Surrogate-model predictions

compound, method, remark, work of interfacial separation [J/m2]
monoclinic Ni₃Sn₄(001) covered by tetragonal Ta₂B(001), ML-r2SCAN+rVV10, -, 3.73
Fm-3m PrH2(111) on Fm-3m LiI(110), ML-r2SCAN+rVV10, this method failed a lab check: work of separation, 0.4
cubic YbIn(111) covered by cubic Ag(100), ML-r2SCAN+rVV10, -, 2
P63/mmc NiSb(10-10) on Pm-3m SrTiO3(100), ML-r2SCAN+rVV10, this method failed a lab check: work of separation, 0.64
orthorhombic Mo₂C(010) covered by rhombohedral Bi(0001), ML-r2SCAN+rVV10, -, 1.65
tetragonal Cs₂HgO₂(101) covered by hexagonal AlB₂(101̄1), ML-r2SCAN+rVV10, this method failed a lab check: work of separation, 0.35
cubic KZnF₃(110) covered by cubic ZnGa₂O₄(100), ML-r2SCAN+rVV10, -, 1.76
tetragonal La₂O₂Te(101) covered by cubic Au(110), ML-r2SCAN+rVV10, this method failed a lab check: work of separation, 0.89
P63/mmc Ti2GaC(0001) on I-42m Cu2ZnSiTe4(103), ML-r2SCAN+rVV10, this method failed a lab check: work of separation, 2.86
orthorhombic Sr₂Si(001) covered by cubic PrPt₂(100), ML-r2SCAN+rVV10, this method failed a lab check: work of separation, 1.96
orthorhombic Cu₂HgSiS₄(010) covered by hexagonal NdGa₂(0001), ML-r2SCAN+rVV10, this method failed a lab check: work of separation, 2.08
hexagonal Hf₃Al₃C₅(0001) covered by orthorhombic ScSi(111), ML-r2SCAN+rVV10, -, 2.23
hexagonal Ru₇B₃(0001) covered by cubic NiMnSb(111), ML-r2SCAN+rVV10, -, 4.43
tetragonal CaCrO₄(100) covered by tetragonal HfO₂(101), ML-r2SCAN+rVV10, -, 1.09
cubic Ti₃AlC(110) covered by tetragonal In(001), ML-r2SCAN+rVV10, -, 3.12
cubic VRh₃(111) covered by cubic LaZn(110), ML-r2SCAN+rVV10, -, 3.47
I4/mmm Pt2Si(112) on P63/mmc Ta2AlC(0001), ML-r2SCAN+rVV10, -, 4.72
cubic Pd(111) covered by cubic ThTe(110), ML-r2SCAN+rVV10, -, 3.72
hexagonal CaAgAs(0001) covered by hexagonal Co(0001), ML-r2SCAN+rVV10, this method failed a lab check: work of separation, 1.22
tetragonal RuO₂(100) covered by orthorhombic SrRuO₃(100), ML-r2SCAN+rVV10, -, 2.53
orthorhombic PdGe(101) covered by hexagonal Sr(0001), ML-r2SCAN+rVV10, -, 2.21
orthorhombic SrZrO₃(010) covered by orthorhombic FeAs₂(101), ML-r2SCAN+rVV10, -, 1.13
TaN(112̄0) [P6̄2m] covered by tetragonal PdHg(111), ML-r2SCAN+rVV10, -, 1.58
rhombohedral AgScO₂(011̄2) covered by tetragonal TlInSe₂(110), ML-r2SCAN+rVV10, -, 0.75